None of the values below was calculated or measured; each is a machine-learned estimate of what the named method would yield. Some random noise has been added.

For Fe(110) bonded to Pt-terminated PtCoO2(0001) with F impurities at 4.4e14 cm⁻² in between (remark: this method has passed no lab check, and failed one on pairs that react), we find the ML-r2SCAN+rVV10 relaxed work of separation (impurity left on the energetically preferred surface) to be 3.4 J/m2.
The ML-DFT-HSE06 result for the binding energy (cost of moving the two defects far apart, all species neutral) of the nearest-neighbour configuration of one N atom in place of a host Se atom and a single W adatom in 1L-WSe2 is 1.18 eV.
For the Rh(111)/WO3(010) boundary decorated with 9.9 atoms of F per square nanometre (remark: not checked against measurements), the work of separation at the ML-DFT-r2SCAN level of theory is 0.4 J/m2.
System: the (N<sub>Te</sub>–v<sub>Te</sub>) defect complex in ZnTe (zinc telluride); functional: ML-DFT-HSE06; binding energy of the complex (energy cost of separating the pair) for neutral defects: 2.2 eV.
